Surrogate-model predictions for known or invented materials (not first-principles results):

Formula; Space group; Method; Zero point energy [meV/atom]
orthorhombic LiMgN2H3; Pnma, no. 62; ML-r²SCAN; 168
cubic In4CN3; Pm-3m, no. 221; ML-r²SCAN; 51
monoclinic CaGeSiO5; C2/c, no. 15; ML-r²SCAN; 84
monoclinic Sb3O4F; P2/c, no. 13; ML-r²SCAN; 54
cubic Ag5Zn10Zr12Ca6; Pm-3m, no. 221; ML-r²SCAN; 25
tetragonal Zn2SrRaO4; P42/mmc, no. 131; ML-r²SCAN; 46
NaSiNbO5; Pnma; ML-r²SCAN; 79
KZn2(YO3)Br2; Cmm2; ML-r²SCAN; 43
CrC10Se2N8H8; P-1; ML-r2SCAN+rVV10; 169
hexagonal Ga5Hf2; P63/mmc, no. 194; ML-r²SCAN; 27
monoclinic BeCs2SiSe2S2; C2, no. 5; ML-r²SCAN; 38
AgMg2InTe4; Pmn21; ML-r2SCAN+rVV10; 24
orthorhombic GdPrO3; Pnma, no. 62; ML-r²SCAN; 50
hexagonal Hf5Sr; P6/mmm, no. 191; ML-r²SCAN; 20
monoclinic Zn3B2S6; C2/c, no. 15; ML-r2SCAN+rVV10; 57
Ba2MnCr2O6; I4/mmm; ML-r2SCAN+U; 56
tetragonal MnNa3H5; I4/mcm, no. 140; ML-r²SCAN; 96
Ra2Ga2S5; P-3m1; ML-r2SCAN+rVV10; 33
cubic BiCoNb; F-43m, no. 216; ML-r²SCAN; 27
monoclinic CaGeSe3; C2/m, no. 12; ML-r2SCAN+rVV10; 28
HgFe2ZnO5; Pnma; ML-r²SCAN; 58
orthorhombic Nb4Cs2O11; Imma, no. 74; ML-r²SCAN; 63
cubic Ac5AgSe8; F-43m, no. 216; ML-r2SCAN+rVV10; 19
rhombohedral LuCsS2; R-3m, no. 166; ML-r2SCAN+rVV10; 29
LiV4GaSb3Rh4; P-1; ML-r²SCAN; 36
Cr; Pm-3n; ML-r²SCAN; 47
monoclinic potassium metaarsenate; P21/c, no. 14; ML-r²SCAN; 66
cubic GaRuMnTa; F-43m, no. 216; ML-r²SCAN; 31
orthorhombic Al2CuPt; Cmme, no. 67; ML-r²SCAN; 38
monoclinic CrBa2SbO6; P21/m, no. 11; ML-r2SCAN+U; 59
trigonal TaK2F6; P-3m1, no. 164; ML-r²SCAN; 40
triclinic RhBaCl6; P-1, no. 2; ML-r²SCAN; 32